Estimated by a model fitted to DFT

{"formula": "tetragonal MnGa(001) with a cubic FeNi3(100) overlayer", "xc": "surrogate r2SCAN+rVV10", "work of separation [J/m²]": 4.82}
{"formula": "Pnma NiSi(011) on P-3m1 TiTe2(0001)", "xc": "surrogate r2SCAN+rVV10", "work of separation [J/m²]": 0.83}